Estimates from a network trained on simulations

1. Rb4PbSnBi2Te2 (P-4m2, tetragonal): ML-HSE06 estimated band gap E$_{g}$ 0.35 eV
2. SiGe(100) covered by Hf$_{3}$Ge$_{2}$: ML-r2SCAN with HSE06 band edges (remark: this method failed a lab check) n-type SBH 0.53 eV